Machine-learning estimates, not calculations

Crystal	Method	Work of separation [J/m²]
I4/m Nb₂₁S₈ (100) covered by I4/mmm indium (101)	ML-predicted r²SCAN+rVV10	2.16
Pmn2₁ AgCd₂GaS₄ (100) covered by P4̄2₁m barium trisulfide (001)	ML-predicted r²SCAN+rVV10	0.66